crystal  method  interface energy [J/m²]
H-terminated diamond(001) with a Hf2Si overlayer  ML-r²SCAN  2.34